Pnma ThS2(011) on P42/mnm GeO2(110) was studied in ML-r2SCAN+rVV10 with HSE06 band edges, where its VBM of ThS₂ relative to GeO₂ equals 2.5 eV.
P4/mmm BaNb4O6(001) on Pnma Pt2Ge3(100) was studied in ML-r2SCAN+rVV10 (remark: this method failed a lab check), where its ideal work of separation (W_sep) equals 1.5 J/m².
Within ML-r2SCAN meta-GGA, amorphous Ti39Si36Ta25 oxynitride with 28% N (remark: a learned potential made the glass) is found to have a formation energy E_f of -2.3 eV/atom.
The (110) surface of Na2TlGdBr6 (space group P21) was studied in ML-r2SCAN meta-GGA, where its surface energy γ equals 0.2 J/m².